Crystal  Space group  System  Theory  Remark  Result
K2GeF6  P63mc  F on Ge's site  ML-r2SCAN with HSE06 band edges  further charges may be stable  trap level E_t − E_v (0/+1) 2.08 eV
LiFe2Rh3S8  R3m  -  ML-HSE06  -  predicted E_gap 1.01 eV